## Rb3O10H2 (011) (space group #2)
ML-r²SCAN results
ionization potential: 4.62 eV

## ZnSi7P2 (space group I-4m2), (001) surface
ML-r²SCAN results
ionization potential: 4.46 eV

## HLuO2 (0001) (space group #166)
ML-r²SCAN results
ionization potential: 4.66 eV

## AlGaN2(000-1) contacted by Sc
ML-r2SCAN with HSE06 band edges results
remark: this method failed a lab check
Schottky barrier height for electrons: 1.08 eV

## Co3Ba gate on a-ZrO2
ML-r²SCAN results
remark: a learned potential made the glass
work of separation W_sep without relaxation: 2.02 J/m²

## ZnAsO3F (space group #2)
ML-HSE06 results
estimated energy gap: 4.51 eV

## Zn9CaSr2 (space group #166), V(Ca)[0] defect, Ca-rich
ML-r²SCAN results
formation energy: 2.14 eV

## Ga0.375In0.625As/In0.5Al0.5As0.375P0.625 heterojunction on a (001) InAs substrate
ML-HSE06 + spin-orbit coupling results
remark: this method failed a lab check
valence band offset Ev(In0.625Ga0.375As) − Ev(In0.5Al0.5As0.375P0.625): 0.33 eV

## MnTi2LaN4 (space group #31)
ML-r²SCAN results
remark: without LO-TO splitting
highest phonon wavenumber at q = 0 (without LO–TO splitting): 702 cm^-1

## Tl3I2Cl (space group #15)
ML-r2SCAN+rVV10 results
effective hole mass: 0.55 mₑ

## a-Nb15P27Zr58
ML-r²SCAN results
remark: a learned potential made the glass
energy of formation: -0.72 eV per atom

## zinc sulfide (space group #216), Eu(Zn) defect
ML-HSE06 results
remark: further charges may be stable
trap level Et − Ev (1+/0): 0.96 eV

## RbTaP2PbO9 (0001) (space group #147)
ML-r²SCAN results
ionization potential: 5.62 eV

## Y2ScPO6 (space group R3)
ML-HSE06 results
high-frequency dielectric constant ε∞: 3.91

## Au5RhAlCa12 (space group #12)
ML-r²SCAN results
bulk modulus B: 35.0 GPa

## InPd9La2 (space group #65)
ML-r²SCAN results
formation energy from the elements: -0.70 eV per atom

## ordered Cs0.5K0.5Te (space group #189), Te(Cs) defect
ML-r2SCAN+rVV10 with HSE06 band edges results
remark: further charges may be stable
trap level Et − Ev (1+/0): 0.41 eV

## TaCu3Se2S2 (331) (space group #216)
ML-r2SCAN+rVV10 results
ionization potential: 4.91 eV

## CdTi6Si2N8 (20-21) (space group #164)
ML-r²SCAN results
work function Φ: 3.52 eV

## bilayer ScAsSe4
ML-r2SCAN+rVV10 results
remark: this method failed a lab check
work of adhesion: 0.272 J/m²

## ordered Mg0.5Cd0.5O (space group #8), Ni(Mg) defect
ML-HSE06 results
remark: further charges may be stable
trap level Et − Ev (0/1-): 2.99 eV

## ThAl6Cu3AsRh5 (space group #3)
ML-vdW-DF3-opt2 results
estimated energy gap: 0.00 eV

## LaScO3/KNb0.75Sb0.25O3 on Ba0.5Pb0.5TiO3(001)
an ML model of a dielectric-dependent hybrid + spin-orbit coupling results
remark: this method failed a lab check
valence band offset Ev(LaScO3) − Ev(KNb0.75Sb0.25O3): 0.21 eV

## RbAlGeBiS5 (space group #2)
ML-r2SCAN+rVV10 results
estimated energy gap: 2.07 eV

## Ni7PtSr2 (space group #115)
ML-r²SCAN results
estimated energy gap: 0.00 eV

## Y3Se2S2 (space group C2/m), (001) surface
ML-r2SCAN+rVV10 results
surface formation energy: 0.67 J/m²

## amorphous Fe86B12C2
ML-r²SCAN results
remark: a learned potential made the glass
energy of formation: 0.09 eV per atom

## MnTi2BiO8 (space group P21)
ML-r2SCAN+U results
electron effective mass m*: 2.26 mₑ

## Ni2Y2La8GeTe15 (space group #156)
ML-r2SCAN+rVV10 results
formation energy from the elements: -1.54 eV per atom

## GaMnCr2N (001) (space group #123)
ML-r²SCAN results
work function Φ: 4.01 eV

## Sr4Mg6NbIn4 (space group Pmma)
ML-r²SCAN results
formation energy from the elements: -0.24 eV per atom

## CoBi2Se4 (2L)
ML-r2SCAN+rVV10 results
remark: this method failed a lab check
work of adhesion: 0.317 J/m²